rhombohedral Sc8CP3Te4 [R-3m]
functional: ML-r2SCAN meta-GGA
mean sound speed: 3.90 km/s

monoclinic Rh2TeS6 [C2/m]
functional: ML-r2SCAN+rVV10
mean sound speed: 2.60 km/s

trigonal Hf3HgB4Bi [P3m1]
functional: ML-r2SCAN meta-GGA
mean sound speed: 2.51 km/s

Mn(NO3)2 [R3]
functional: ML-r2SCAN+U
mean sound speed: 2.19 km/s

InTe2 [R-3m]
functional: ML-r2SCAN+rVV10
mean sound speed: 1.33 km/s

FrIrTeO6 [P-1]
functional: ML-r2SCAN meta-GGA
mean sound speed: 2.36 km/s

tetragonal Ta6V12Fe6Ge6Rh5 [I-42m]
functional: ML-r2SCAN meta-GGA
mean sound speed: 3.51 km/s

triclinic C8H16CuN8Rh [P-1]
functional: ML-r2SCAN+rVV10
mean sound speed: 2.06 km/s

monoclinic Sc2Pd3S6 [C2/m]
functional: ML-r2SCAN meta-GGA
mean sound speed: 2.51 km/s

trigonal SrBPO5 [P3121]
functional: ML-r2SCAN meta-GGA
mean sound speed: 4.35 km/s

CuCr3O8 [P21/c]
functional: ML-r2SCAN meta-GGA
mean sound speed: 3.42 km/s

orthorhombic VOCl3 [Amm2]
functional: ML-r2SCAN+rVV10
mean sound speed: 1.97 km/s

tetragonal Au5La4Cr [P4/mmm]
functional: ML-r2SCAN meta-GGA
mean sound speed: 1.54 km/s

rhombohedral ordered Nb3In0.5Ga0.5 [R-3]
functional: ML-r2SCAN meta-GGA
mean sound speed: 2.36 km/s

tetragonal PdHf2 [I4/mmm]
functional: ML-r2SCAN meta-GGA
mean sound speed: 2.37 km/s

monoclinic CuAsSeS [P21]
functional: ML-r2SCAN meta-GGA
mean sound speed: 2.30 km/s